These calculated values have been blurred a little, so none is exact.

We report the approximate HSE06 metastable (−/2−) level's depth below the conduction band minimum for a substitutional Ga impurity at the Hf site in monoclinic ordered Hf₀.₅Zr₀.₅O₂ (Pc, No. 7, compositionally ordered alloy) as 0.0 eV.
Approximate HSE06 predicts the metastable (−/2−) level's depth below the conduction band minimum for a defect pair of a substitutional Al impurity at the Ti site and a substitutional Mg impurity at the Ti site in anatase titanium dioxide (I4₁/amd, No. 141) to be 1.89 eV.
Within approximate HSE06, the metastable (5−/6−) level's depth below the conduction band minimum for a defect pair of a substitutional P impurity at the Si site and a substitutional P impurity at the Si site in hafnon (hafnium silicate) (remark: some electrons of P_Si–P_Si(-6) may be the host's own; P_Si–P_Si(-6) may not be converged; the host may rearrange around P_Si–P_Si(-6)) comes to 0.66 eV.
Evaluating the metastable (5−/6−) level's depth below the conduction band minimum for a defect pair of a substitutional N impurity at the O site and a substitutional Si impurity at the Hf site in ferroelectric orthorhombic hafnium oxide (remark: N_O–Si_Hf(-6) may not be converged; some electrons of N_O–Si_Hf(-6) may be the host's own) with approximate HSE06 gives about 0.5 eV.
For a defect pair of a substitutional N impurity at the O site and H in an interstitial position in hexagonal lanthanum oxide (remark: N_O–H_i(+5) may not be converged), the metastable (5+/4+) level's depth below the conduction band minimum expected from approximate HSE06 is 4.2 eV.
For a defect pair of a substitutional N impurity at the O site and H in an interstitial position in anatase titanium dioxide (I4₁/amd, No. 141), approximate HSE06 gives the metastable (2+/+) level's depth below the conduction band minimum as 1.63 eV.
Approximate HSE06 | a substitutional S impurity at the O site in cubic indium oxide | metastable (2+/+) level's depth below the conduction band minimum | about 0.26 eV
